Values estimated by a neural network for real and hypothetical materials (not simulated directly):

* In0.3125Al0.6875As/Al0.125Ga0.875As on InP(001): ML-HSE06 + SOC (remark: this method failed a lab check) CBO (Al0.125Ga0.875As relative to In0.3125Al0.6875As) -0.46 eV
* YNbO4(22-1)/Sb2Te3(0001) interface, coincidence cell 2: ML-r2SCAN+rVV10 with HSE06 band edges VBO (YNbO4 relative to Sb2Te3) -3.24 eV